Machine-learning estimates, not calculations

With estimated HSE06, we obtain for Ag on Si's site next to Sn on Si's site in 4H-SiC (P63mc) (remark: shallow levels aren't counted) a transition level above valence band (0/-1) of 0.9 eV. Calculations on calcium on the indium site next to beryllium on the indium site (Ca_In–Be_In) in bixbyite indium(III) oxide (Ia-3) with ML-HSE06 (remark: shallow levels aren't counted) yield a transition level above valence band (-1/-2) of 1.78 eV. With surrogate HSE06, we obtain for an oxygen vacancy next to nitrogen on the oxygen site (V_O–N_O) in monoclinic hafnia (P21/c) a binding energy (positive if they attract) (N_O(-1) + v_O(+1) → N_O–v_O(0)) of 0.44 eV. With ML-HSE06, we obtain for chlorine on the sulfur site next to carbon on the molybdenum site (Cl_S–C_Mo) in 2H-molybdenum disulphide (P63/mmc) a binding energy (positive if they attract) (C_Mo(-1) + Cl_S(+1) → C_Mo–Cl_S(0)) of 1.18 eV. Calculations on boron interstitial migration in wurtzite zinc oxide (q=+1) with estimated r2SCAN yield a migration barrier of 1.13 eV. Calculations on iron on the aluminum site next to chlorine on the nitrogen site (Fe_Al–Cl_N) in wurtzite aluminum nitride (P63mc) with ML-HSE06 (remark: shallow levels aren't counted) yield a transition level above valence band (+2/+1) of 1.72 eV. With ML-estimated HSE06, we obtain for nitrogen on the oxygen site next to boron on the aluminum site (N_O–B_Al) in theta-aluminum oxide (C2/m) (remark: shallow levels aren't counted) a transition level above valence band (+3/+1) of 1.05 eV. With ML-HSE06, we obtain for N on As's site next to interstitial F in zinc-blende GaAs (F-43m) a binding energy (positive if they attract) (N_As(0) + F_i(-1) → N_As–F_i(-1)) of 0.34 eV. Calculations on a bismuth substitutional next to a silver substitutional (Bi_Si–Ag_Si) in silicon-I with ML-predicted HSE06 yield a binding energy (positive if they attract) (Fermi level at the valence band's top) of 0.22 eV. With estimated HSE06, we obtain for titanium on the lanthanum site next to boron on the lanthanum site (Ti_La–B_La) in A-type lanthana a binding energy (positive if they attract) (B_La(+1) + Ti_La(+1) → B_La–Ti_La(+2)) of 0.41 eV. Calculations on Mn on Sc's site next to Nb on Sc's site in cubic Sc2O3 (Ia-3) with ML-predicted HSE06 yield a binding energy (positive if they attract) (Fermi level at the conduction band's bottom) of 0.21 eV. Calculations on an oxygen vacancy next to iron on the titanium site (V_O–Fe_Ti) in rutile titanium dioxide (P42/mnm) with ML-predicted HSE06 (remark: shallow levels aren't counted) yield a transition level below conduction band (+4/+3) of 3.14 eV. Calculations on C on Ge's site next to Sb on Ge's site in diamond-cubic Ge (Fd-3m) with ML-HSE06 yield a binding energy (positive if they attract) (C_Ge(0) + Sb_Ge(+1) + 2 e⁻ → C_Ge–Sb_Ge(-1)) of 0.13 eV. With estimated HSE06, we obtain for interstitial manganese next to carbon on the oxygen site (Mn_i–C_O) in cubic yttria (Ia-3) a binding energy (positive if they attract) (C_O(+6) + Mn_i(+2) → C_O–Mn_i(+8)) of -2.36 eV. With ML-estimated HSE06, we obtain for phosphorus on the oxygen site next to lanthanum on the zirconium site (P_O–La_Zr) in monoclinic zirconium dioxide (P21/c) a binding energy (positive if they attract) (La_Zr(-1) + P_O(+7) → La_Zr–P_O(+6)) of 1.69 eV. With ML-estimated HSE06, we obtain for lanthanum on the zirconium site next to barium on the zirconium site (La_Zr–Ba_Zr) in HZO (HfZrO4) (Pc) (ordered alloy structure) (remark: shallow levels aren't counted) a transition level above valence band (+2/+1) of 0.51 eV.